Estimates from a network trained on simulations for possibly hypothetical materials.

We ran ML-HSE06 on Ga4Rb3OH2Cl4F7 (P1) and found that its ε∞ is 2.3.
We ran ML-r2SCAN on the NbThSi (001) surface (P4/nmm) and found that its vacuum work function is 2.7 eV.